Estimates for ideal, clean interfaces

{"formula": "film of AlSb(110) on ZnSnF6(11-20)", "xc": "ML-estimated r2SCAN+rVV10", "work of separation per unit area [J/m²]": 1.09}
{"formula": "film of RbTbS2(10-14) on SrAgP(10-10)", "xc": "ML-estimated r2SCAN+rVV10", "work of separation per unit area [J/m²]": 0.7}
{"formula": "film of TiN(100) on TlBiS2(10-11)", "xc": "ML-estimated r2SCAN+rVV10", "remark": "this method failed a lab check: work of separation", "work of separation per unit area [J/m²]": 0.57}
{"formula": "film of Os(0001) on Cu3NbS4(110)", "xc": "ML-estimated r2SCAN+rVV10", "remark": "this method failed a lab check: work of separation", "work of separation per unit area [J/m²]": 1.66}
{"formula": "film of BaGeF6(11-20) on OsAl2(001)", "xc": "ML-estimated r2SCAN+rVV10", "work of separation per unit area [J/m²]": 0.63}
{"formula": "I41/a CaZnF4(001) on Fm-3m CaO(100)", "xc": "ML-estimated r2SCAN+rVV10", "work of separation per unit area [J/m²]": 0.96}
{"formula": "film of Ti3AlC2(0001) on AlAs(111)B", "xc": "ML-estimated r2SCAN+rVV10", "remark": "this method failed a lab check: work of separation", "work of separation per unit area [J/m²]": 3.21}
{"formula": "film of Bi2In4S9(100) on AlGaAs2(001) [zincblende (100)]", "xc": "ML-estimated r2SCAN+rVV10", "work of separation per unit area [J/m²]": 0.49}
{"formula": "film of TiSi(210) on Mo3Te4(10-11)", "xc": "ML-estimated r2SCAN+rVV10", "work of separation per unit area [J/m²]": 1.33}
{"formula": "Pnnm FeAs2(010) on Cm ScAl3N4(010) [wurtzite (11-20)]", "xc": "ML-estimated r2SCAN+rVV10", "work of separation per unit area [J/m²]": 1.18}
{"formula": "film of Fe3Al(100) on TiC(100)", "xc": "ML-estimated r2SCAN+rVV10", "work of separation per unit area [J/m²]": 3.5}
{"formula": "I4/mmm ZrAl3(001) on F-43m CdS(100)", "xc": "ML-estimated r2SCAN+rVV10", "remark": "this method failed a lab check: work of separation", "work of separation per unit area [J/m²]": 1.44}
{"formula": "film of Al(111) on Sn(100)", "xc": "ML-estimated r2SCAN+rVV10", "work of separation per unit area [J/m²]": 1.23}
{"formula": "I4/mcm Mo2B(101) on R-3m Ti5Al2C3(0001)", "xc": "ML-estimated r2SCAN+rVV10", "work of separation per unit area [J/m²]": 4.73}
{"formula": "film of LaZn5(11-21) on Ag2SiO3(010)", "xc": "ML-estimated r2SCAN+rVV10", "remark": "this method failed a lab check: work of separation", "work of separation per unit area [J/m²]": 2.59}
{"formula": "film of Mo3Ge(110) on LaYO3(100)", "xc": "ML-estimated r2SCAN+rVV10", "remark": "this method failed a lab check: work of separation", "work of separation per unit area [J/m²]": 2.27}
{"formula": "F-43m CuI(110) on Cmme Pb2OClF(010)", "xc": "ML-estimated r2SCAN+rVV10", "work of separation per unit area [J/m²]": 0.21}
{"formula": "film of HoAs(100) on TiAlN2(110) [rock salt (100)]", "xc": "ML-estimated r2SCAN+rVV10", "work of separation per unit area [J/m²]": 1.46}
{"formula": "Pd(001)/scheelite-structured CaWO4(112) interface", "xc": "ML-estimated r2SCAN+rVV10", "remark": "this method failed a lab check: a work of adhesion's change between two substrates", "interface separation energy [J/m²]": 0.87}
{"formula": "Au(111) on MoSi-ended Mo3Si(001) (A15 structure)", "xc": "ML-estimated r2SCAN+rVV10", "remark": "this method has passed no lab check, and failed one on pairs that react", "interface separation energy [J/m²]": 2.87}
{"formula": "CoAl(110) on GaPO4(01−12) (berlinite structure)", "xc": "ML-estimated r2SCAN+rVV10", "remark": "this method failed a lab check: a work of adhesion's change between two substrates", "interface separation energy [J/m²]": 1.24}
{"formula": "film of Y4C5(110) on AuZn(100)", "xc": "ML-estimated r2SCAN+rVV10", "work of separation per unit area [J/m²]": 2.06}
{"formula": "film of Pt3Si(10-1) on RuB2(110)", "xc": "ML-estimated r2SCAN+rVV10", "work of separation per unit area [J/m²]": 3.5}
{"formula": "film of CdAs2O6(10-10) on BaSe(100)", "xc": "ML-estimated r2SCAN+rVV10", "work of separation per unit area [J/m²]": 0.85}